Machine-learning estimates, not calculations

{"compound": "cubic Ir(100) on cubic ScPd3(100)", "method": "estimated r2SCAN+rVV10", "work of separation (WoS) [J m⁻²]": 5.67}